At the ML-r2SCAN level, tetragonal GeLa4Mg3 (P4/mmm) shows an interband ε2 (0.5 eV) of 53.
At the ML-r2SCAN level, orthorhombic BaGa3Ir2 (Cmcm) shows an interband ε2 (0.5 eV) of 69.
According to ML-r2SCAN, hexagonal C2Hf2PTa (P6_3mc) has an interband ε2 (0.5 eV) of 48.
According to ML-r2SCAN, CaPt3Sr2 (P6/mmm) has an interband ε2 (0.5 eV) of 25.2.
At the ML-r2SCAN level, SiLa4Pt (F-43m) shows an interband ε2 (0.5 eV) of 83.
According to ML-r2SCAN, trigonal Bi2Pd6Sr (P-3m1) has an interband ε2 (0.5 eV) of 61.
According to ML-r2SCAN, monoclinic Ca2Rh2Sn3 (C2/m) has an interband ε2 (0.5 eV) of 38.1.
According to ML-r2SCAN, Ca2GaSn2 (C2/m) has an interband ε2 (0.5 eV) of 33.0.
At the ML-r2SCAN level, Ba2Au5Al4 (Fmmm) shows an interband ε2 (0.5 eV) of 75.
According to ML-r2SCAN, hexagonal HfIr6Si8Ti (P6_3/m) has an interband ε2 (0.5 eV) of 29.0.
According to ML-r2SCAN, tetragonal Cu2PtSc5 (I4/mcm) has an interband ε2 (0.5 eV) of 79.
According to ML-r2SCAN, trigonal Al2Mg6Rh (P-3m1) has an interband ε2 (0.5 eV) of 79.